# Properties predicted by machine learning for real and hypothetical materials

Crystal & Symmetry & Method & Remark & Result \\
\hline
Ba3Ni/a-Al2O3, interfacial oxygen 4.5 nm⁻² & - & ML-DFT (r2SCAN) & a learned potential made the glass; this method failed a lab check & Φm,eff 3.06 eV \\
C15H15IN2O4 & Cc & ML-r²SCAN+rVV10 & - & me* 8.8 m0 \\
cubic Ti6In2CO & Fm-3m & ML-DFT (r2SCAN) & - & predicted band-gap energy 0.00 eV \\
a-InGeMgZnOx (In:Ge:Mg:Zn = 46:34:12:8) & - & ML-DFT (r2SCAN) & a learned potential made the glass & DC dielectric constant 12.6 \\